ML estimates for possibly hypothetical materials (not simulated directly):

When the β-Al0.25In0.5Ga1.25O3/β-AlGa0.75In0.25O3 heterojunction on a (010) β-Al1.5In0.25Ga0.25O3 substrate is calculated with an ML model of a dielectric-dependent hybrid+SOC (remark: this method failed a lab check), the band offset VBM(β-Al0.25In0.5Ga1.25O3) − VBM(β-AlIn0.25Ga0.75O3) is 0.27 eV. We ran an ML model of a dielectric-dependent hybrid+SOC on the Y0.5La0.5LuO3/SrSnO3 heterojunction on a (001) Sr0.5Pb0.5SnO3 substrate (remark: this method failed a lab check) and found that its band offset VBM(La0.5Y0.5LuO3) − VBM(SrSnO3) is 1.09 eV. We ran an ML model of a dielectric-dependent hybrid+SOC on the BaTiO3/LaSc0.5Al0.5O3 heterojunction on a (001) Ba0.5Pb0.5Sn0.5Ti0.5O3 substrate (remark: this method failed a lab check) and found that its band offset VBM(BaTiO3) − VBM(LaAl0.5Sc0.5O3) is 0.28 eV. When β-Al1.25Ga0.75O3/β-Al0.5Ga1.5O3 on β-AlGaO3(−201) is calculated with an ML model of a dielectric-dependent hybrid+SOC (remark: this method failed a lab check), the band offset VBM(β-Al1.25Ga0.75O3) − VBM(β-Al0.5Ga1.5O3) is -0.27 eV. When La0.5Bi0.5Al0.25Sc0.75O3/NaSbO3 on LSAT(001) is calculated with an ML model of a dielectric-dependent hybrid+SOC (remark: this method failed a lab check), the band offset VBM(La0.5Bi0.5Al0.25Sc0.75O3) − VBM(NaSbO3) is 1.81 eV. When BiGaO3/SrZrO3 on KNb0.75Sb0.25O3(001) is calculated with an ML model of a dielectric-dependent hybrid+SOC (remark: this method failed a lab check), the band offset VBM(BiGaO3) − VBM(SrZrO3) is 1.29 eV. When the β-Ga2O3/β-AlGaO3 heterojunction on a (010) β-Al1.5In0.5O3 substrate is calculated with an ML model of a dielectric-dependent hybrid+SOC (remark: this method failed a lab check), the band offset VBM(β-Ga2O3) − VBM(β-AlGaO3) is 0.00 eV. When the Sr0.5Ba0.5TiO3/La0.5Y0.5Al0.25Sc0.75O3 heterojunction on a (001) Sr0.5Pb0.5SnO3 substrate is calculated with an ML model of a dielectric-dependent hybrid+SOC (remark: this method failed a lab check), the band offset VBM(Ba0.5Sr0.5TiO3) − VBM(La0.5Y0.5Al0.25Sc0.75O3) is 0.41 eV. When the NaNb0.75Ta0.25O3/Y0.5Bi0.5Al0.25Lu0.75O3 heterojunction on a (001) K0.5Ag0.5Ta0.75Sb0.25O3 substrate is calculated with an ML model of a dielectric-dependent hybrid+SOC (remark: this method failed a lab check), the band offset VBM(NaTa0.25Nb0.75O3) − VBM(Y0.5Bi0.5Al0.25Lu0.75O3) is -1.03 eV. We ran an ML model of a dielectric-dependent hybrid+SOC on the Ba0.5Ca0.5Zr0.75Ge0.25O3/NaSbO3 heterojunction on a (001) SrTiO3 substrate (remark: this method failed a lab check) and found that its band offset VBM(Ba0.5Ca0.5Zr0.75Ge0.25O3) − VBM(NaSbO3) is 0.51 eV. We ran an ML model of a dielectric-dependent hybrid+SOC on the Y0.5La0.5GaO3/Ba0.5Ca0.5Sn0.75Ti0.25O3 heterojunction on a (001) K0.5Ag0.5NbO3 substrate (remark: this method failed a lab check) and found that its band offset VBM(La0.5Y0.5GaO3) − VBM(Ba0.5Ca0.5Sn0.75Ti0.25O3) is 0.39 eV. We ran an ML model of a dielectric-dependent hybrid+SOC on the KTaO3/SrTi0.75Hf0.25O3 heterojunction on a (001) KTa0.5Sb0.5O3 substrate (remark: this method failed a lab check) and found that its band offset VBM(KTaO3) − VBM(SrHf0.25Ti0.75O3) is -0.18 eV. When K0.5Na0.5TaO3/CaSnO3 on LaInO3(001) is calculated with an ML model of a dielectric-dependent hybrid+SOC (remark: this method failed a lab check), the band offset VBM(K0.5Na0.5TaO3) − VBM(CaSnO3) is 0.63 eV. We ran an ML model of a dielectric-dependent hybrid+SOC on the SrZrO3/Ca0.5Pb0.5Zr0.5Hf0.5O3 heterojunction on a (001) Ba0.5Pb0.5SnO3 substrate (remark: this method failed a lab check) and found that its band offset VBM(SrZrO3) − VBM(Ca0.5Pb0.5Zr0.5Hf0.5O3) is -1.42 eV. We ran an ML model of a dielectric-dependent hybrid+SOC on the Pb0.5Ba0.5HfO3/Pb0.5Sr0.5HfO3 heterojunction on a (001) SrTiO3 substrate (remark: this method failed a lab check) and found that its band offset VBM(Ba0.5Pb0.5HfO3) − VBM(Sr0.5Pb0.5HfO3) is -0.20 eV. We ran an ML model of a dielectric-dependent hybrid+SOC on the SrGeO3/BaZrO3 heterojunction on a (001) KTaO3 substrate (remark: this method failed a lab check) and found that its band offset VBM(SrGeO3) − VBM(BaZrO3) is 0.42 eV. We ran an ML model of a dielectric-dependent hybrid+SOC on the β-Ga1.5Al0.5O3/β-In0.25Al0.75GaO3 heterojunction on a (−201) β-Al0.75In0.5Ga0.75O3 substrate (remark: this method failed a lab check) and found that its band offset VBM(β-Al0.5Ga1.5O3) − VBM(β-Al0.75In0.25GaO3) is -0.01 eV. We ran an ML model of a dielectric-dependent hybrid+SOC on the CaGe0.25Ti0.75O3/Y0.5La0.5ScO3 heterojunction on a (001) SrSn0.5Ti0.5O3 substrate (remark: this method failed a lab check) and found that its band offset VBM(CaTi0.75Ge0.25O3) − VBM(La0.5Y0.5ScO3) is -0.01 eV. We ran an ML model of a dielectric-dependent hybrid+SOC on the KNbO3/Sr0.5Pb0.5Hf0.25Ti0.75O3 heterojunction on a (001) PbTiO3 substrate (remark: this method failed a lab check) and found that its band offset VBM(KNbO3) − VBM(Sr0.5Pb0.5Hf0.25Ti0.75O3) is -0.94 eV. When the BaTi0.75Sn0.25O3/SrSn0.5Hf0.5O3 heterojunction on a (001) BaTi0.5Ge0.5O3 substrate is calculated with an ML model of a dielectric-dependent hybrid+SOC (remark: this method failed a lab check), the band offset VBM(BaSn0.25Ti0.75O3) − VBM(SrHf0.5Sn0.5O3) is 0.68 eV. We ran an ML model of a dielectric-dependent hybrid+SOC on the β-Al0.5In0.25Ga1.25O3/β-Ga1.25Al0.75O3 heterojunction on a (010) β-Al0.5In0.5GaO3 substrate (remark: this method failed a lab check) and found that its band offset VBM(β-Al0.5In0.25Ga1.25O3) − VBM(β-Al0.75Ga1.25O3) is 0.06 eV. We ran an ML model of a dielectric-dependent hybrid+SOC on the BaTiO3/NaSbO3 heterojunction on a (001) LaScO3 substrate (remark: this method failed a lab check) and found that its band offset VBM(BaTiO3) − VBM(NaSbO3) is 0.73 eV. We ran an ML model of a dielectric-dependent hybrid+SOC on the Sr0.5Pb0.5Sn0.5Ti0.5O3/La0.5Bi0.5Sc0.5In0.5O3 heterojunction on a (001) KTaO3 substrate (remark: this method failed a lab check) and found that its band offset VBM(Sr0.5Pb0.5Sn0.5Ti0.5O3) − VBM(La0.5Bi0.5Sc0.5In0.5O3) is -0.12 eV. When the Bi0.5La0.5ScO3/KTaO3 heterojunction on a (001) KTaO3 substrate is calculated with an ML model of a dielectric-dependent hybrid+SOC (remark: this method failed a lab check), the band offset VBM(La0.5Bi0.5ScO3) − VBM(KTaO3) is 0.98 eV.